Surrogate-model predictions for real and hypothetical materials.

Formula	Space group	Theory	Remark	Result
IrSi on β-Ga2O3(-201)	-	ML-r2SCAN with HSE06 band edges	this method failed a lab check	Schottky barrier Φ<sub>p</sub> 4.03 eV
HfCr<sub>2</sub>Cs<sub>2</sub>S<sub>6</sub>	C2/m	ML-DFT-r2SCAN	-	maximum local spin magnetic moment μ<sub>spin</sub> within a sphere 2.79 μB
ZnAg<sub>2</sub>SiTe<sub>4</sub>	I-4	ML-r2SCAN+rVV10 and r2SCAN	-	energy harvesting figure of merit in the optimum orientation 0.17 GPa
Sc6AgZn3	P21/m	ML-DFT-r2SCAN	-	density of states at the Fermi energy 0.76 per eV per atom